Machine-learning estimates for materials that may not exist:

When ordered LiBr0.75Cl0.25 in Pmn21, #31 is calculated with ML-r2SCAN shifted to the HSE06 gap, the ideal solar cell efficiency η (thickness L = 0.5 μm, direct absorption) is 0.0 %.
When GeTe6O13 in R-3 is calculated with ML-r2SCAN+U shifted to the HSE06 gap, the ideal solar cell efficiency η (thickness L = 0.5 μm, direct absorption) is 0.0 %.
We ran ML-r2SCAN+rVV10 shifted to the HSE06 gap on PuAgH2I8 in P-1, #2 and found that its ideal solar cell efficiency η (thickness L = 0.5 μm, direct absorption) is 23.1 %.
When PbCu2BaS4 in P3121, #152 is calculated with ML-r2SCAN shifted to the HSE06 gap, the ideal solar cell efficiency η (thickness L = 0.5 μm, direct absorption) is 31.0 %.
We ran ML-r2SCAN+rVV10 shifted to the HSE06 gap on MnS2 in C2/m, #12 and found that its ideal solar cell efficiency η (thickness L = 0.5 μm, direct absorption) is 16.9 %.
We ran ML-r2SCAN+rVV10 shifted to the HSE06 gap on C15H10N4O2 in P-1, #2 and found that its ideal solar cell efficiency η (thickness L = 0.5 μm, direct absorption) is 6.5 %.
We ran ML-r2SCAN+U shifted to the HSE06 gap on CrLiF6 in Cmcm, #63 and found that its ideal solar cell efficiency η (thickness L = 0.5 μm, direct absorption) is 3.9 %.
We ran ML-r2SCAN+rVV10 shifted to the HSE06 gap on C15H22O3 in P1 and found that its ideal solar cell efficiency η (thickness L = 0.5 μm, direct absorption) is 0.0 %.
When CaNaF4 in C2/c, #15 is calculated with ML-r2SCAN shifted to the HSE06 gap, the ideal solar cell efficiency η (thickness L = 0.5 μm, direct absorption) is 4.3 %.
We ran ML-r2SCAN+rVV10 shifted to the HSE06 gap on C3H6N4O5 in P21/c, #14 and found that its ideal solar cell efficiency η (thickness L = 0.5 μm, direct absorption) is 0.0 %.
When EuKPSe4 in Pnma, #62 is calculated with ML-r2SCAN+rVV10 shifted to the HSE06 gap, the ideal solar cell efficiency η (thickness L = 0.5 μm, direct absorption) is 27.5 %.
When Sn2MgCaS4 in P2/m, #10 is calculated with ML-r2SCAN+rVV10 shifted to the HSE06 gap, the ideal solar cell efficiency η (thickness L = 0.5 μm, direct absorption) is 15.5 %.
We ran ML-r2SCAN+rVV10 shifted to the HSE06 gap on AgLiBr2 in P3m1, #156 and found that its ideal solar cell efficiency η (thickness L = 0.5 μm, direct absorption) is 1.6 %.
We ran ML-r2SCAN shifted to the HSE06 gap on Rb2HPO4 in P21, #4 and found that its ideal solar cell efficiency η (thickness L = 0.5 μm, direct absorption) is 0.0 %.
When SnDyNaO4 in Pnma, #62 is calculated with ML-r2SCAN shifted to the HSE06 gap, the ideal solar cell efficiency η (thickness L = 0.5 μm, direct absorption) is 0.0 %.
We ran ML-r2SCAN shifted to the HSE06 gap on SnAc3P8O20 in P42nm, #102 and found that its ideal solar cell efficiency η (thickness L = 0.5 μm, direct absorption) is 7.4 %.
When K5In2GaBr8 in I4/mmm is calculated with ML-r2SCAN+rVV10 shifted to the HSE06 gap, the ideal solar cell efficiency η (thickness L = 0.5 μm, direct absorption) is 12.3 %.
We ran ML-r2SCAN+U shifted to the HSE06 gap on Co3Ga4(PO4)6 in P-1 and found that its ideal solar cell efficiency η (thickness L = 0.5 μm, direct absorption) is 0.1 %.
When Li2ScO2Cl in Pmmn is calculated with ML-r2SCAN shifted to the HSE06 gap, the ideal solar cell efficiency η (thickness L = 0.5 μm, direct absorption) is 0.1 %.
We ran ML-r2SCAN+U shifted to the HSE06 gap on PuNiK2O6 in P-62m, #189 and found that its ideal solar cell efficiency η (thickness L = 0.5 μm, direct absorption) is 18.1 %.
We ran ML-r2SCAN shifted to the HSE06 gap on SrMnF6 in P-1 and found that its ideal solar cell efficiency η (thickness L = 0.5 μm, direct absorption) is 0.0 %.
We ran ML-r2SCAN+rVV10 shifted to the HSE06 gap on Cs3CeSb2S8 in P21/c and found that its ideal solar cell efficiency η (thickness L = 0.5 μm, direct absorption) is 2.2 %.
When Mg3SiAs4 in Pnma is calculated with ML-r2SCAN shifted to the HSE06 gap, the ideal solar cell efficiency η (thickness L = 0.5 μm, direct absorption) is 22.2 %.
We ran ML-r2SCAN shifted to the HSE06 gap on Fr3La(VO4)2 in P-3m1 and found that its ideal solar cell efficiency η (thickness L = 0.5 μm, direct absorption) is 0.0 %.